At the ML-r²SCAN+rVV10 with HSE06 band edges level, R3m BaTiO3(11-20) on Pnma Ba3GeO(010) shows a VBO (BaTiO₃ relative to Ba₃GeO) of -3.57 eV.
At the ML-r²SCAN+U level, PuScSrO₆ (P3̄1c) (remark: without LO-TO splitting) shows a highest Γ-point phonon frequency of 707 cm-1.
At the ML-r2SCAN meta-GGA level, the (10-10) surface of Cr2Al5 (P63/mmc) shows a work function of 4.28 eV.
According to ML-r2SCAN meta-GGA, the (001) NiTh₂C₂ surface (I4/mmm) has an E_surf of 1.37 J m⁻².